According to ML-HSE06, the point defect O_i in Fe6 O14 Sr5 (space group No. 36) (remark: further charges may be stable) has a (+1/0) charge transition level below the CBM of 3.14 eV.
At the ML-HSE06 level, the point defect H_i in In1 Sb1 (space group No. 186) (remark: further charges may be stable) shows a (+1/0) charge transition level below the CBM of 0.00 eV.